Estimated by a model fitted to DFT

[ML-HSE06] β-Si3N4, one C atom in place of a host N atom and substitutional Mg on the Si site side by side: binding energy for C_N(+1) + Mg_Si(0) + h⁺ → C_N–Mg_Si(+2) = 2.73 eV
[surrogate HSE06] diamond, nearest-neighbour pair of Sn on the C sublattice and an extra Cr atom between lattice sites: defect-pair binding energy for Sn_C(0) + Cr_i(+2) → Sn_C–Cr_i(+2) = 0.77 eV
[estimated HSE06] α-SnO in P4/nmm, C_O-N_O pair: stabilization energy of the pair in C_O(+4) + N_O(-1) → C_O–N_O(+3) = 2.19 eV
[estimated HSE06] alpha-GaN, Ni occupying one Ga site and the Ga monovacancy on neighbouring sites: pair binding energy (Ni_Ga(-1) + v_Ga(-2) → Ni_Ga–v_Ga(-3)) = -0.4 eV